Task: estimate the ML-DFT-HSE06 result for Ni<sub>16</sub>Si<sub>7</sub>PoO<sub>32</sub> (P-43m).
Answer: clamped-ion dielectric permittivity ε(∞) 3.98

Q: What does ML-r²SCAN+U give for NiSc2O4 (Pnma)?
A: The clamped-ion dielectric permittivity ε(∞) is 4.60.

Q: What does ML-DFT-r2SCAN give for BaSr3Ac2Ti2Ge2O15 (R-3)?
A: The ion-clamped dielectric constant (r²SCAN) is 4.64.

Q: What does ML-DFT-HSE06 give for barium magnesium niobium oxide (Ba<sub>3</sub>Mg<sub>4</sub>NbO<sub>9</sub>) (P2<sub>1</sub>2<sub>1</sub>2<sub>1</sub>)?
A: The clamped-ion dielectric permittivity ε(∞) is 3.85.

Task: estimate the ML-DFT-HSE06 result for Co2As2O7 (Cm).
Answer: clamped-ion dielectric permittivity ε(∞) 3.35

Q: What does ML-r²SCANh give for triclinic O12 Ra1 Se4 Y2 (P-1)?
A: The clamped-ion dielectric permittivity ε(∞) is 3.08.

Q: What does ML-HSE06, on the structure from r²SCAN+rVV10 give for actinium titanium oxide (Ac<sub>2</sub>Ti<sub>2</sub>O<sub>7</sub>) (P4<sub>1</sub>2<sub>1</sub>2)?
A: The electronic contribution to the relative permittivity at the HSE06 level is 4.78.

Q: What does ML-DFT-HSE06 give for PtGe<sub>2</sub>Se<sub>6</sub> (Pbcm)?
A: The clamped-ion dielectric permittivity ε(∞) is 8.2.